Every entry in this file is a machine-learned estimate of what the listed functional would return, not a calculated or measured result. Some random noise has been added.

We report the estimated HSE06 pair dissociation energy (energy needed to split the neutral pair into isolated neutral defects) for the nearest-neighbour configuration of the Cd-on-Ga substitution and As on the Ga sublattice in Ga2O3 (C2/m) as 4.2 eV.
Estimated binding energy (separated minus paired, all defects neutral) for a single Ni interstitial with the C_O substitutional defect as its nearest neighbour in bixbyite Y2O3 (estimated HSE06): about 5.32 eV.
If you need the complex binding energy (sum of the two neutral formation energies minus that of the neutral pair) for P on the Zn sublattice with an interstitial Mn atom as its nearest neighbour in ZnTe, estimated HSE06 gives 2.4 eV.
For Y occupying one Hf site paired with the Cr interstitial at nearest-neighbour distance in polar orthorhombic HfO2, the estimated HSE06 binding energy (drop in energy from two distant neutral defects to one neutral pair) is about 5.59 eV.
Using estimated HSE06, we find that the pairwise binding energy for one Te atom in place of a host O atom and one Ta atom in an interstitial position on neighbouring sites in SnO2 (remark: all defects neutral) is 0.5 eV.
For the Bi-on-O substitution in the first coordination shell of one O atom in an interstitial position in bixbyite Sc2O3, the defect binding energy (pair and separate parts all uncharged, positive means bound) at the estimated HSE06 level of theory is about 3.55 eV.
Density functional theory with estimated HSE06 puts the defect-pair binding energy for a single Ta atom replacing In directly beside the Cl-on-P substitution in zinc-blende InP (remark: all defects neutral) at 0.02 eV.
We consider the nearest-neighbour configuration of Sb substituting for F and a single Nb interstitial in CaF2, for which the estimated HSE06 neutral complex binding energy is 4.9 eV.
The estimated HSE06 data give the defect-pair binding energy (all species neutral, positive for attraction) for a pair of adjacent defects in GaAs comprising the Mo-on-Ga substitution and an interstitial Zr atom as 1.3 eV.
Our estimated HSE06 estimate of the defect-pair binding energy for one Co atom in place of a host Zr atom next to an empty Zr lattice site in ZrO2 (remark: all defects neutral) is -0.35 eV.
Note on an empty O lattice site next to Zr at a site normally held by Sr in tetragonal SrTiO3: pair stabilization energy (energy saved by combining two neutral defects into a neutral complex) with estimated HSE06 is -0.29 eV.
The entry for the Mg_Ge substitutional defect and the Nb_Ge substitutional defect side by side in rutile GeO2 records the estimated HSE06 neutral-pair binding energy as about 4.1 eV.
The estimated HSE06 value of the pair binding energy (energy of the isolated neutral defects minus that of the neutral pair) for Fe on the Zn sublattice and a single Zn interstitial on neighbouring sites in wurtzite ZnO is 0.69 eV.
Here the pair binding energy (neutral charge states, negative if unbound) for the 1NN complex of one Nb atom in an interstitial position with substitutional N on the O site in θ-Al2O3 is given by estimated HSE06 as 5.5 eV.
The estimated HSE06 number for the defect-defect binding energy of substitutional B on the Ge site with a single Cr interstitial as its nearest neighbour in rutile GeO2 (remark: all defects neutral) is about 5.72 eV.
